Q: What does ML-r2SCAN give for Zn3Rh4Al (R-3m)?
A: The shear modulus is 93 GPa.

Q: What does ML-r2SCAN give for IrNi7 (Fm-3m)?
A: The shear modulus is 104 GPa.

Q: What does ML-r2SCAN+rVV10 give for Zn2SnSeSCl4 (Pcca)?
A: The shear modulus is 11.7 GPa.

Q: What does ML-r2SCAN give for ordered Ga0.2Al0.8 (R-3m)?
A: The shear modulus is 28.5 GPa.